Surrogate-model predictions for materials that may not exist (not first-principles results).

an ML model of a learned potential gives amorphous Ga10Ge7Se83 a density of 4.2 g/cm³.

an ML model of a learned potential predicts that amorphous Si44Y37Al19 oxide has a density of 3.5 g/cm³.